Estimates for ideal, clean interfaces

ML-estimated r²SCAN+rVV10 predicts that LaPd₃(100) (Pm3̄m) with an YbPd(111) (Pm3̄m) overlayer has a work of separation of 3 J m-2. ML-estimated r²SCAN+rVV10 gives Ti₃Al(101̄0) (P6₃/mmc) with a TiSi₂(111) (Fddd) overlayer a work of separation of 3.9 J m-2. ML-estimated r²SCAN+rVV10 predicts that Fm-3m YH2(110) on R-3c GaF3(01-12) (remark: this method failed a lab check: work of separation) has a work of separation of 2.8 J m-2. ML-estimated r²SCAN+rVV10 gives Pm-3m LaCd(110) on P63/mcm Zr5Si3(10-10) a work of separation of 2.6 J m-2. ML-estimated r²SCAN+rVV10 gives FeAl₆(001) (Cmcm) with a Ti₂InN(0001) (P6₃/mmc) overlayer a work of separation of 3.7 J m-2. ML-estimated r²SCAN+rVV10 gives P213 CoSi(110) on P42/mnm MgF2(100) (remark: this method failed a lab check: work of separation) a work of separation of 0.3 J m-2. ML-estimated r²SCAN+rVV10 gives Sb₂Se₃(101) (Pnma) with a Bi₂O₂Se(103) (I4/mmm) overlayer a work of separation of 0.5 J m-2. ML-estimated r²SCAN+rVV10 predicts that Ag₂SO₄(011) (Fddd) with an YGe₃(010) (Cmcm) overlayer (remark: this method failed a lab check: work of separation) has a work of separation of 2.1 J m-2.